Estimates from a network trained on simulations.

compound; space group; case; method; remark; result
Al0.0625Ga0.9375P/GaP heterojunction grown on InP(001); -; -; ML-HSE06 + spin-orbit coupling; this method failed a lab check; valence band lineup (Al0.0625Ga0.9375P measured from GaP) -0.02 eV
Fm-3m BaS(100) on P42/nmc ZrO2(101), fit 2; -; -; ML-r2SCAN+rVV10 with HSE06 band edges; -; valence band lineup (BaS measured from ZrO2) 2.10 eV
amorphous Si72Al15Ta13 oxynitride with 15% N; -; -; an ML model of a learned potential; -; mass per unit volume 3.14 g/cm3
Ba2Mn2Sn5O14; C2; -; ML-DFT (r2SCAN); -; r2SCAN-calculated ε_inf 4.08
CuNbS3; Pnma; Cl_S defect, at the allowed chemical potentials that minimize its formation energy; ML-r2SCAN with HSE06 band edges; further charges may be stable; E_form (E_F at midgap) 0.26 eV
Cu2PdF8; C2/m; -; ML-r2SCAN+U; -; estimated VBM–CBM gap 1.46 eV
La3Ni2Sn7; Cmmm; -; ML-DFT (r2SCAN); -; formation energy per atom -0.64 eV atom⁻¹
Mn3Zr on amorphous HfO2; -; -; ML-DFT (r2SCAN); "a learned potential made the glass; this method failed a lab check"; effective work function 3.65 eV